According to ML-r2SCAN, amorphous Zn45B41Al14 oxide (remark: a learned potential made the glass) has a static relative permittivity of 8.2.

At the ML-r2SCAN level, a-Al–Hf–Si–O–N (17.3 at.% Al, 11.4 at.% Hf, 8.1 at.% Si, 59.4 at.% O and 3.8 at.% N) (remark: a learned potential made the glass) shows a static relative permittivity of 10.5.

At the ML-r2SCAN level, a-Si–Ba–Ti–Zr–O (13.4 at.% Si, 8.3 at.% Ba, 7.6 at.% Ti, 6.9 at.% Zr and 63.9 at.% O) (remark: a learned potential made the glass) shows a static relative permittivity of 12.4.

According to ML-r2SCAN, a-Si–Al–O–N (34.9 at.% Si, 4.3 at.% Al, 29.8 at.% O and 31 at.% N) (remark: a learned potential made the glass) has a static relative permittivity of 6.68.

At the ML-r2SCAN level, amorphous Zn44Zr30Al16Ga10 oxide (remark: a learned potential made the glass) shows a static relative permittivity of 15.6.

According to ML-r2SCAN, a-La–Si–Y–O (26.6 at.% La, 7.3 at.% Si, 4.6 at.% Y and 61.5 at.% O) (remark: a learned potential made the glass) has a static relative permittivity of 21.2.

At the ML-r2SCAN level, amorphous Zr85P15 oxide (remark: a learned potential made the glass) shows a static relative permittivity of 19.6.

According to ML-r2SCAN, a-Sn–In–W–O (17 at.% Sn, 11 at.% In, 5.3 at.% W and 66.6 at.% O) (remark: a learned potential made the glass) has a static relative permittivity of 15.3.

According to ML-r2SCAN, amorphous Si52La28Y20 oxide (remark: a learned potential made the glass) has a static relative permittivity of 12.3.

According to ML-r2SCAN, a-Si–Ti–P–O (21.3 at.% Si, 8.2 at.% Ti, 3.3 at.% P and 67.2 at.% O) (remark: a learned potential made the glass) has a static relative permittivity of 5.73.

According to ML-r2SCAN, a-AlInAsP (atomic ratio Al:In:As:P = 27:18:49:6) (remark: a learned potential made the glass) has a static relative permittivity of 15.3.

At the ML-r2SCAN level, a-Y–Al–O–N (38.3 at.% Y, 2.4 at.% Al, 55.7 at.% O and 3.6 at.% N) (remark: a learned potential made the glass) shows a static relative permittivity of 18.5.